Output of a DFT surrogate for real and hypothetical materials (not calculations):

- La₃AgSnS₇ (space group P6₃): ML-HSE06 hybrid DFT ε∞ 6.40